Surrogate-model predictions

compound; functional; work of separation [J/m²]
Pm-3m YZn(110) on Pm-3m YMg(100); ML-r²SCAN+rVV10; 2.01
Ta2N(10-10) [P-31m] on a Ni(111) [Fm-3m] substrate; ML-r²SCAN+rVV10; 4.08
Pt2Ge(10-10) [P-62m] on a NiAs(10-10) [P63/mmc] substrate; ML-r²SCAN+rVV10; 2.07
PtTe(0001) [R-3m] on a Na(110) [Im-3m] substrate; ML-r²SCAN+rVV10; 1.12